Estimates, from a fitted model

Columns: ML-estimated highest phonon frequency [cm⁻¹]; ML-estimated Debye temperature [K]; ML-estimated volume per atom [Å³/atom]
Mg2SnGeAs4 is 315 280 25.6
Sn2Pd3S8 is 386 220 20.6
AgCo0.96Al0.04O2.06 is 663 370 10.94
InSbF6 is 601 190 15.61
K9Si4F25 is 741 270 14.68
Cs11Pr3Ni2Cl24 is 281 160 33.2
AgAuO2 is 596 190 13.96
K3V2I9 is 241 110 38.6
CsClF6 is 676 160 17.13
Sb2Te2O is 391 180 26.6
HgEr2Se4 is 220 170 27.1
NaC8 is 1589 600 10.57
Sr2Co2Se0.06S4.94 is 391 280 20.8
Cd5Tl3O9Cl is 562 250 15.00
GdSiCl7 is 488 190 27.3
trigonal CaAlGeH [No. 156] is 1215 390 18.09
SrSi(GeO3)3 is 1018 480 12.81
Ba2CdN3 is 839 240 20.8
S2.75Te0.25Br2O14 is 1244 250 14.84
Cs2SnF6 is 564 170 19.76
Co2O3 is 675 620 8.95
Ni2RhCl7 is 378 230 20.8
Ca2Gd2Ge5O15 is 869 410 13.26
FeVS2O8 is 1238 430 12.19
HNiO2 is 1733 490 8.21
O8Ta2W is 1042 390 13.70
Nd3Si3P8 is 511 350 20.9
Ca0.9Sr0.1CuO2 is 596 460 12.21
LiBr0.1Cl0.9 is 235 380 17.66
Cs2MnCl6 is 350 140 29.1
NaCrCl4 is 372 230 23.5
cubic Mg1.4Ca0.6Si [No. 225] is 298 520 22.0